Machine-learning estimates, not calculations

## HfO2 (P21/c), migration of interstitial Bi, monoclinic, charge +5
ML-predicted r2SCAN results
migration enthalpy: 2.4 eV